A fitted model's guesses for real and hypothetical materials (not first-principles results)

Task: estimate the ML-r2SCAN+rVV10 result for Ba14Sr2Te7SeO8 (P4/nmm).
Answer: predicted least direct gap 1.83 eV